Estimated by a model fitted to DFT

1. beta-Ga2O3, Si on the O site beside substitutional Cu on the Ga sublattice: ML-HSE06 (remark: shallow levels aren't counted) transition level for 0/-1 relative to the VBM 3.48 eV